- Cs2Cu2TiS4 (P42/mcm), (101) surface, from the bulk band edges: ML-HSE06 hybrid DFT VBM depth below vacuum 4.75 eV